Learned estimates of DFT results for materials that may not exist (not simulated directly).

Q: What does ML-r²SCAN+rVV10 give for CsEuO2 (P63/mmc)?
A: The lowest plasma frequency is 0.30 eV.